# Surrogate-model predictions for possibly hypothetical materials (not simulated directly)

Compound, Space group, Method, Interband ε2 (2 eV)
SrMg3Al2, P6/mmm, ML-r²SCAN, 20.9
BaMoAs2, P4/nmm, ML-r²SCAN, 10.3
Sn2FePt, P4/mmm, ML-r²SCAN, 23.5
TiNb3Co8Sn4, C2/c, ML-r²SCAN, 26.0
La3YMg4, P4/mmm, ML-r²SCAN, 17.6
Na9Ti2V2Pd4, F-43m, ML-r²SCAN, 14.1
Ca8InIrPd2, P63/mmc, ML-r²SCAN, 10.6
CaRuMg6, P4/mmm, ML-r²SCAN, 15.0
Ni14GaSn, P4/mmm, ML-r²SCAN, 19.4
RuPtCuSi, R3, ML-r²SCAN, 18.8
Y4Sc3Se, Cmmm, ML-r2SCAN+rVV10, 14.4
Y3O6Al2, Im-3m, ML-r²SCAN, 3.52